Machine-learning estimates, not calculations

At the ML-r2SCAN+rVV10 level, a ThP(100)/BaCu2S2(100) junction (remark: this method failed a lab check: work of separation) shows a work of separation of 1.8 J/m2.
At the ML-r2SCAN+rVV10 level, a TaP(103)/K2S3(100) junction (remark: this method failed a lab check: work of separation) shows a work of separation of 0.9 J/m2.
According to ML-r2SCAN+rVV10, a NiGe(101)/PbI2(0001) [4H polytype] junction (remark: this method failed a lab check: work of separation) has a work of separation of 0.6 J/m2.
At the ML-r2SCAN+rVV10 level, a FeP2(101)/SrMnO3(100) junction shows a work of separation of 2.9 J/m2.
At the ML-r2SCAN+rVV10 level, a FePt(001)/LaSeF(10-10) junction (remark: this method failed a lab check: work of separation) shows a work of separation of 0.8 J/m2.
At the ML-r2SCAN+rVV10 level, a GeSe(001)/ZnAs2(100) junction shows a work of separation of 0.4 J/m2.
According to ML-r2SCAN+rVV10, a MgAg(100)/PbSe(100) junction (remark: this method failed a lab check: work of separation) has a work of separation of 1 J/m2.
At the ML-r2SCAN+rVV10 level, P63/mmc Tl(0001) on P6/mmm VB2(10-12) shows a work of separation of 2 J/m2.
At the ML-r2SCAN+rVV10 level, a NaInS2(10-14)/CaGeN2(001) junction shows a work of separation of 1.1 J/m2.
At the ML-r2SCAN+rVV10 level, a HfGeTe4(010)/CaZrO3(100) junction shows a work of separation of 0.4 J/m2.
At the ML-r2SCAN+rVV10 level, a Ba2In2O5(100)/SiSe2(110) junction shows a work of separation of 0.5 J/m2.
According to ML-r2SCAN+rVV10, a LaInO3(100)/Ag2O(110) junction has a work of separation of 1.3 J/m2.
At the ML-r2SCAN+rVV10 level, a BaPd(111)/PtCoO2(01-12) junction shows a work of separation of 1.7 J/m2.
At the ML-r2SCAN+rVV10 level, Rh(001) on a Re-terminated ReB2(0001) substrate (remark: this method has passed no lab check, and failed one on pairs that react) shows a work of separation of 6 J/m2.
At the ML-r2SCAN+rVV10 level, Au(111) on LaInO3(001) (orthorhombic perovskite structure) (remark: this method failed a lab check: a work of adhesion's change between two substrates) shows a work of separation of 0.9 J/m2.
According to ML-r2SCAN+rVV10, a cubic La(100)/MoP(10-10) junction has a work of separation of 3.6 J/m2.
According to ML-r2SCAN+rVV10, CuPd(110) on a LiTaO3(10−10) substrate (remark: this method failed a lab check: a work of adhesion's change between two substrates) has a work of separation of 1 J/m2.
At the ML-r2SCAN+rVV10 level, Pm-3m Pd3Sn(111) on R-3m SnSb2Te4(0001) (remark: this method failed a lab check: work of separation) shows a work of separation of 1.1 J/m2.
According to ML-r2SCAN+rVV10, Im-3m Fe(100) on Pm-3m TbZn(110) has a work of separation of 3.2 J/m2.
At the ML-r2SCAN+rVV10 level, P-3m1 SiTe2(0001) on Cmcm ScGe(111) shows a work of separation of 1 J/m2.
According to ML-r2SCAN+rVV10, a Cr3C(010)/LaZn5(11-21) junction has a work of separation of 4.1 J/m2.
According to ML-r2SCAN+rVV10, a MgCu2(111)/SiO2(101) (I-42d) junction (remark: this method failed a lab check: work of separation) has a work of separation of 2.6 J/m2.
According to ML-r2SCAN+rVV10, a LaPb3(111)/Ag3Sn(100) junction has a work of separation of 1.4 J/m2.
At the ML-r2SCAN+rVV10 level, a Rh2P(111)/BaO(100) junction (remark: this method failed a lab check: work of separation) shows a work of separation of 0.9 J/m2.
At the ML-r2SCAN+rVV10 level, a NbGa3(001)/Ir2Si(001) junction shows a work of separation of 3.5 J/m2.
According to ML-r2SCAN+rVV10, a CuAu(101)/Ru(0001) junction has a work of separation of 3.4 J/m2.
According to ML-r2SCAN+rVV10, an YMg(110)/Sr3BiN(110) junction (remark: this method failed a lab check: work of separation) has a work of separation of 1 J/m2.
According to ML-r2SCAN+rVV10, a MnPd(001)/WS2(0001) junction (remark: this method failed a lab check: work of separation) has a work of separation of 1.1 J/m2.
At the ML-r2SCAN+rVV10 level, a PtTe(0001)/Nb21S8(110) junction shows a work of separation of 2.3 J/m2.
At the ML-r2SCAN+rVV10 level, an A15 W(111)/Pt2Ge3(100) junction shows a work of separation of 4.9 J/m2.
According to ML-r2SCAN+rVV10, a Ti3Ge(101)/hexagonal GaN(11-20) junction (remark: this method failed a lab check: work of separation) has a work of separation of 3.3 J/m2.
At the ML-r2SCAN+rVV10 level, a TiC(100)/cubic La(100) junction shows a work of separation of 2.2 J/m2.